ML-r2SCAN+rVV10 with HSE06 band edges predicts that a Co-for-Zn substitution in MgSe2Zn (R3m) (in the growth that favours it most) (remark: further charges may be stable) has a formation energy with Fermi level in mid gap of 0.18 eV. ML-r2SCAN+rVV10 with HSE06 band edges predicts that In on Te's site in Nb2SiTe4 (P21/c) (in the growth that favours it most) (remark: further charges may be stable) has a formation energy with Fermi level in mid gap of 1.61 eV. ML-r2SCAN with HSE06 band edges predicts that a Ge-on-Si antisite in GeO4Si (Cmmm) (in the growth that favours it most) (remark: further charges may be stable) has a formation energy with Fermi level in mid gap of -0.01 eV. ML-r2SCAN+rVV10 with HSE06 band edges gives an interstitial Cu atom in BiI3 (P-31m) (in the growth that favours it most) (remark: further charges may be stable) a formation energy with Fermi level in mid gap of 0.67 eV.